However they are worded, all statements below give machine-learned estimates of the named method's results, not calculations or measurements. Some random noise has been added.

For Sn (100) deposited over H at 13.5 atoms per nm² on Sc-terminated ScB₂ (0001) (remark: this method has passed no lab check, and failed one on pairs that react), we find the ML-predicted r2SCAN+rVV10 impurity-modified work of separation to be 0.9 J/m^2.
Here the relaxed adhesion energy (work per area to split the interface, minimized over which surface keeps the impurity) for TiSi (001) coated with K (110), with 9.9e14 atoms/cm² of B at the boundary (remark: this method has passed no lab check, and failed one on pairs that react) is given by ML-predicted r2SCAN+rVV10 as 1.34 J/m^2.
For the complex binding energy (isolated defects minus complex) for neutral defects of a defect pair of a Na interstitial defect and a C atom occupying an O lattice site in ZnO, ML-predicted HSE06 yields 1.3 eV.
Method: ML-predicted HSE06; property: binding energy Eb (neutral pair from neutral constituents, positive = bound); structure: a Nb–In defect pair (Nb_Si–In_Si) in zinc blende SiGe (F-43m, #216, ordered alloy structure); value: 1.2 eV.
ML-predicted HSE06 | the C_Ge-C_Ge associate in α-germanium | binding energy E_b (> 0 is attractive) for neutral defects | -0.74 eV
The binding energy (positive if they attract) (between neutral defects) obtained with ML-predicted HSE06 for Al on Mo's site next to Se on S's site in 2H-MoS2 (P63/mmc) is about 0.1 eV.
Entry for an yttrium–fluorine defect pair (Y_Si–F_Si) in elemental silicon-I: ML-predicted HSE06 E_b for neutral pair from neutral constituents (isolated defects minus complex) = 3.9 eV.
What does ML-predicted r2SCAN give for the segregation energy (negative when the best interface site is more stable than a site inside the semiconductor) of a single Ag interstitial located at the SiGe (110)/GdSi (FeB type) boundary (remark: an idealized interface)? -3.1 eV.
Based on ML-predicted HSE06, the binding energy (isolated defects minus complex) for neutral defects for Ag on Hf's site next to interstitial B in HfSiO4 (I41/amd) is estimated at 8.1 eV.
The short answer is that the ML-predicted r2SCAN segregation energy (energy change on moving the dopant from inside the semiconductor to its most stable interface site) for interstitial vanadium at the interface between MoAl₅ and Si (111) (remark: an idealized interface) is -2.2 eV.
